Machine-learning estimates, not calculations

We ran surrogate HSE06 hybrid DFT on the (W_In–F_O) defect complex in indium gallium zinc oxide (InGaZnO4) in P2/m, #10 (an ordered alloy) and found that its binding energy (positive if they attract) (Fermi level at the valence band's top) is -0.91 eV.

We ran estimated HSE06 hybrid DFT on the (V_O–Ag_Zn) defect complex in zincite (zinc(II) oxide) and found that its binding energy (positive if they attract) (between neutral defects) is 1.59 eV.

When the (Na_i–B_Al) defect complex in 2H-aluminium nitride is calculated with estimated HSE06 hybrid DFT (remark: shallow levels aren't counted), the transition level above valence band (+2/+1) is 0.12 eV.

We ran ML-estimated HSE06 hybrid DFT on the (Ca_Si–C_Si) defect complex in beta-trisilicon tetranitride (remark: shallow levels aren't counted) and found that its transition level above valence band (-2/-4) is 5.1 eV.

When Ge on C's site next to interstitial Co in C in Fd-3m is calculated with ML-HSE06 hybrid DFT (remark: shallow levels aren't counted), the transition level above valence band (0/-1) is 4.41 eV.

We ran estimated HSE06 hybrid DFT on the (Ag_Ga–Ag_Ga) defect complex in hexagonal gallium(III) nitride and found that its binding energy (positive if they attract) (between neutral defects) is 0.49 eV.

We ran ML-estimated HSE06 hybrid DFT on Ge on Zr's site next to Lu on Zr's site in monoclinic ZrO2 in P21/c (remark: shallow levels aren't counted) and found that its transition level below conduction band (+1/0) is 4.78 eV.

We ran ML-estimated r2SCAN meta-GGA on F hopping between interstitial positions in C54 titanium disilicide in Fddd, #70 and found that its migration barrier is 0.93 eV.

When the (P_S–In_Mo) defect complex in 2H-molybdenum(IV) sulfide is calculated with ML-estimated HSE06 hybrid DFT, the binding energy (positive if they attract) (between neutral defects) is 0.36 eV.

We ran ML-estimated HSE06 hybrid DFT on the (K_i–C_i) defect complex in β-gallia in C2/m, #12 and found that its binding energy (positive if they attract) (C_i(+1) + K_i(+1) → C_i–K_i(+2)) is -0.21 eV.

When the (V_Hf–Sc_Si) defect complex in hafnium orthosilicate (HfSiO4) in I4_1/amd, #141 is calculated with ML-predicted HSE06 hybrid DFT (remark: shallow levels aren't counted), the transition level below conduction band (0/-1) is 5.76 eV.

When the (N_Si–Ag_Si) defect complex in diamond cubic elemental silicon is calculated with ML-HSE06 hybrid DFT (remark: shallow levels aren't counted), the transition level above valence band (0/-1) is 0.68 eV.

When the (Cu_Ge–Ba_Ge) defect complex in tetragonal germanium oxide is calculated with ML-HSE06 hybrid DFT (remark: shallow levels aren't counted), the transition level above valence band (+1/0) is 0.57 eV.

When the (Be_i–Y_Al) defect complex in sapphire (aluminium oxide) is calculated with surrogate HSE06 hybrid DFT (remark: shallow levels aren't counted), the transition level below conduction band (+2/0) is 2.34 eV.

When C on Te's site next to Ga on Cd's site in zinc-blende CdTe in F-43m is calculated with estimated HSE06 hybrid DFT, the binding energy (positive if they attract) (between neutral defects) is 1.37 eV.

We ran ML-estimated HSE06 hybrid DFT on the (Li_i–C_i) defect complex in monoclinic hafnium dioxide (remark: shallow levels aren't counted) and found that its transition level below conduction band (+2/+1) is 2.95 eV.

When the (C_i–Li_Sn) defect complex in cassiterite (stannic oxide) is calculated with surrogate HSE06 hybrid DFT (remark: shallow levels aren't counted), the transition level above valence band (+3/+2) is 0.4 eV.

We ran ML-estimated HSE06 hybrid DFT on the (Ti_Si–Na_C) defect complex in 4H-carborundum and found that its binding energy (positive if they attract) (between neutral defects) is 1.28 eV.

When F hopping between interstitial positions in rutile titania in P4_2/mnm, #136 (-1 charge state) is calculated with estimated r2SCAN meta-GGA, the migration barrier is 0.5 eV.

When the (Be_Zr–B_Zr) defect complex in hafnium zirconate (HfZrO4) in Pc, #7 (an ordered alloy) is calculated with surrogate HSE06 hybrid DFT (remark: shallow levels aren't counted), the transition level above valence band (+2/+1) is 0.7 eV.

When Ti on Si's site next to a vacancy of N in Si2N2O in Cmc21 is calculated with ML-predicted HSE06 hybrid DFT (remark: shallow levels aren't counted), the transition level above valence band (0/-1) is 3.43 eV.

We ran ML-estimated HSE06 hybrid DFT on the (N_O–Al_Si) defect complex in low quartz (silicon dioxide) and found that its binding energy (positive if they attract) (Al_Si(+1) + N_O(+1) → Al_Si–N_O(+2)) is 2.66 eV.

We ran ML-estimated r2SCAN meta-GGA on C migration by the interstitial mechanism in ZrSiO4 in I41/amd (zircon-type, charge +2) and found that its migration barrier is 1.56 eV.

We ran estimated HSE06 hybrid DFT on Re on Sc's site next to Zn on Sc's site in cubic Sc2O3 in Ia-3 (remark: shallow levels aren't counted) and found that its transition level above valence band (-1/-2) is 5.26 eV.

When vacancy-assisted diffusion of substitutional Cu on Ag sites in fcc elemental silver in Fm-3m, #225 is calculated with surrogate r2SCAN meta-GGA, the migration barrier is 0.62 eV.

When the (Cu_i–In_O) defect complex in c-indium sesquioxide is calculated with ML-HSE06 hybrid DFT (remark: shallow levels aren't counted), the transition level above valence band (+1/0) is 1.98 eV.

We ran estimated HSE06 hybrid DFT on the (V_N–Na_B) defect complex in h-boron nitride (remark: shallow levels aren't counted) and found that its transition level above valence band (-1/-2) is 5.44 eV.

When P on Y's site next to Te on O's site in cubic Y2O3 in Ia-3 is calculated with ML-estimated HSE06 hybrid DFT (remark: shallow levels aren't counted), the transition level above valence band (+4/+2) is 1.19 eV.

When the (Hf_Mg–Al_Mg) defect complex in magnesia (MgO) in Fm-3m, #225 is calculated with ML-estimated HSE06 hybrid DFT, the binding energy (positive if they attract) (Al_Mg(+1) + Hf_Mg(0) + e⁻ → Al_Mg–Hf_Mg(0)) is 0.39 eV.

We ran ML-HSE06 hybrid DFT on Ga on Ti's site next to interstitial Ni in tetragonal SrTiO3 in I4/mcm (remark: shallow levels aren't counted) and found that its transition level above valence band (0/-1) is 3.02 eV.